Values estimated by a neural network for real and hypothetical materials (not first-principles results)

Calculations on La3Hf2Cu3Sn12O28 (Cmc21) with ML-r2SCAN+U shifted to the HSE06 gap yield a direct absorption edge (α = 10 μm⁻¹) of 3.3 eV.

With ML-r2SCAN+rVV10 shifted to the HSE06 gap, we obtain for BiCl (C2/m) a direct absorption edge (α = 10 μm⁻¹) of 2.1 eV.

Calculations on Bi5Nb4Rh5 (I-4) with ML-r2SCAN shifted to the HSE06 gap yield a direct absorption edge (α = 10 μm⁻¹) of 1.8 eV.

Calculations on Br4Cs6O (R-3c) with ML-r2SCAN+rVV10 shifted to the HSE06 gap yield a direct absorption edge (α = 10 μm⁻¹) of 5.3 eV.

With ML-r2SCAN+rVV10 shifted to the HSE06 gap, we obtain for bismuth telluroiodide (Pnma) a direct absorption edge (α = 10 μm⁻¹) of 2.2 eV.

With ML-r2SCAN shifted to the HSE06 gap, we obtain for F3NaOTi (P-42m) a direct absorption edge (α = 10 μm⁻¹) of 5.7 eV.

With ML-r2SCAN+rVV10 shifted to the HSE06 gap, we obtain for As3N3O15Sm (P4/nmm) a direct absorption edge (α = 10 μm⁻¹) of 3.8 eV.

With ML-r2SCAN+rVV10 shifted to the HSE06 gap, we obtain for Cs8I6Pd (Pm-3m) a direct absorption edge (α = 10 μm⁻¹) of 2.5 eV.

With ML-r2SCAN shifted to the HSE06 gap, we obtain for RbZn4As3 (P4/mmm) a direct absorption edge (α = 10 μm⁻¹) of 2.6 eV.

With ML-r2SCAN shifted to the HSE06 gap, we obtain for HfO5Te (Cc) a direct absorption edge (α = 10 μm⁻¹) of 5.1 eV.

With ML-r2SCAN+rVV10 shifted to the HSE06 gap, we obtain for K4S4Ti (P21/c) a direct absorption edge (α = 10 μm⁻¹) of 3.8 eV.

Calculations on NaNpS6 (C2/m) with ML-r2SCAN+rVV10 shifted to the HSE06 gap yield a direct absorption edge (α = 10 μm⁻¹) of 2.2 eV.